Surrogate-model predictions

* ZnSe(110) with an YRh2(100) overlayer: ML-predicted r2SCAN+rVV10 (remark: this method failed a lab check: work of separation) ideal work of separation 1.5 J/m2
* YGe(111) with a TbHg(111) overlayer: ML-predicted r2SCAN+rVV10 ideal work of separation 2 J/m2
* Li3NbO4(110) with a BaF2(110) overlayer: ML-predicted r2SCAN+rVV10 ideal work of separation 0.8 J/m2
* V3Si(100) with a TiSb2(110) overlayer: ML-predicted r2SCAN+rVV10 ideal work of separation 2.7 J/m2